At the ML-r2SCAN with HSE06 band edges level, the Nb3Ga2/boron phosphide (001) contact (remark: this method failed a lab check) shows an n-type Schottky barrier of 1.07 eV.
According to ML-r2SCAN, orthorhombic B6K5La4O30Sb5 in Amm2 has a shear modulus μ of 53 GPa.